Rough figures, taken from calculations and perturbed at random.

Property: segregation energy (from the interior of Si); system: F (interstitial) at the boundary between the Si₀.₅Ge₀.₅ layer and the underlying Si(001) (1.69×10¹⁴ per cm²) (remark: the alloy is an ordered stand-in); approximate HSE06 hybrid DFT value: -0.1 eV.
Approximate r2SCAN meta-GGA | substitutional Cd on the Ga or In site at the In₀.₂₅Ga₀.₇₅As/GaAs(001) heterointerface (0.78×10¹⁴ per cm²) | segregation energy (from the interior of GaAs) | about -0.23 eV
Within approximate r2SCAN meta-GGA, the segregation energy (from the interior of Si0.5Ge0.5) for In_Ge or In_Si at the Si₀.₅Ge₀.₅/Si(001) interface (0.84×10¹⁴ per cm²) (remark: the alloy is an ordered stand-in) comes to about 0.12 eV.
For N_Ge or N_Si at the Si₀.₇₅Ge₀.₂₅/Si(110) interface (1.19×10¹⁴ per cm²) (remark: another sort of site lies lower; the alloy is an ordered stand-in), we find the approximate r2SCAN meta-GGA segregation energy (from the interior of Si) to be about -0.2 eV.
Note that the approximate r2SCAN meta-GGA segregation energy (from the interior of Ge) for tin replacing germanium or silicon at the interface between the Ge layer and the Si₀.₂₅Ge₀.₇₅(001) substrate (1.59×10¹⁴ per cm²) (remark: the alloy is an ordered stand-in) is -0.02 eV.
We report the approximate r2SCAN meta-GGA segregation energy (from the interior of Ge) for Sb in place of Ge or Si at the interface of Ge on Si0.25Ge0.75(001) (1.59×10¹⁴ per cm²) (remark: the alloy is an ordered stand-in) as -0.05 eV.
For Sn replacing Al, Ga or In at the interface of In₀.₅Al₀.₅As grown on (001) In₀.₅Ga₀.₅As (1.44×10¹⁴ per cm²), we find the approximate r2SCAN meta-GGA segregation energy (from the interior of In0.5Ga0.5As) to be about 0.1 eV.
The segregation energy (from the interior of Si) for Zn_Ge or Zn_Si at the Si₀.₅Ge₀.₅/Si(111) interface (1.95×10¹⁴ per cm²) (remark: the alloy is an ordered stand-in), according to approximate r2SCAN meta-GGA, is -0.4 eV.
According to approximate HSE06 hybrid DFT, the segregation energy (from the interior of InP) for S in place of As or P at the interface of In0.5Al0.5As on InP(001) (1.43×10¹⁴ per cm²) equals 0.02 eV.
Property: segregation energy (from the interior of GaAs); system: substitutional Mn on the Al or Ga site at the AlAs/GaAs(001) heterointerface (1.56×10¹⁴ per cm²); approximate r2SCAN meta-GGA value: about 0.02 eV.
Using approximate r2SCAN meta-GGA, we find that the segregation energy (from the interior of Si) for As in place of Ge or Si at the interface of Si0.5Ge0.5 on Si(001) (1.69×10¹⁴ per cm²) (remark: the alloy is an ordered stand-in) is about 0.02 eV.
Estimated segregation energy (from the interior of Al0.5Ga0.5As) for Sn in place of Al or Ga at the interface of Al0.5Ga0.5As on GaAs(001) (1.56×10¹⁴ per cm²) (approximate r2SCAN meta-GGA): about 0.10 eV.
We report the approximate r2SCAN meta-GGA segregation energy (from the interior of Ge) for F (interstitial) at the boundary between the Si₀.₅Ge₀.₅ layer and the underlying Ge(001) (0.78×10¹⁴ per cm²) (remark: the alloy is an ordered stand-in) as about -0.20 eV.
